1. Mo3IrCr (space group Cmmm, #65), (100) facet: ML-RPBE RPBE-calculated oxygen adsorption energy ΔE_O* -1.40 eV
2. Tm5Pt3 (space group P63/mcm), (0001) surface: ML-r2SCAN E_ads(S) from r2SCAN -3.75 eV
3. Sc2NiGe6 (space group C2/m, #12), (10-1) facet: an ML model of the study of adsorption in HSE06+D4 (starting from r2SCAN's structures) adsorption energy ΔE_S calculated with HSE06+D4 -1.79 eV
4. NdNi3Ge3 (space group I4/mmm, #139), (100) facet: ML-RPBE RPBE-calculated nitrogen adsorption energy ΔE_N* -0.15 eV